amorphous Ge88W12 oxide / ML-r2SCAN with HSE06's shift (remark: a learned potential made the glass; this method failed a lab check) / predicted Tauc gap: 4.8 eV
Ba₃PaSe₇ in Imm2 / ML-HSE / high-frequency dielectric constant ε∞: 5.9
AlGa3Ru4O16 in P3m1 / ML-HSE / high-frequency dielectric constant ε∞: 7.3
glassy germanium lanthanum strontium oxynitride (La/(Ge+La+Sr) = 0.27, Sr/(Ge+La+Sr) = 0.22, N/(N+O) = 0.25) / ML-HSE (remark: a learned potential made the glass) / predicted Eg including tail states: 3.8 eV
YInAl2O6 in Pmn21 / ML-r2SCAN and HSE06 / static relative permittivity: 17
MnFeSi in Pnma, neutral Fe vacancy, Fe-rich / ML-r²SCAN / defect formation energy: 1.6 eV
(111)-oriented Zr₂NbZn surface in P4/mmm / ML-r²SCAN / specific surface energy: 1.8 J/m²
tantalum nitride (100) contact to monolayer α-In₂Se₃ (tetrahedral indium down) / ML-r2SCAN+rVV10 / unrelaxed work of adhesion: 2.9 J/m²
amorphous Ta41Co33Si26 oxynitride with 14% N / ML-r2SCAN+rVV10 (remark: a learned potential made the glass) / elastic modulus: 96 GPa
LiBa₂ReN₄ in P2₁/m, substitutional Zn on the Li site (Zn(Li)) / ML-r2SCAN with HSE06 band edges (remark: further charges may be stable) / E(+/0) - E_VBM: 2.7 eV
HgCd₂BeTe₄ in I4̄ / ML-r2SCAN+rVV10 (remark: without LO-TO splitting) / highest optical phonon frequency at Γ: 406 cm^-1
aluminum(110) contact to monolayer WSSe (S side down) / ML-r2SCAN+rVV10 with HSE06 band edges (remark: this method failed a lab check) / n-type barrier height: 0.3 eV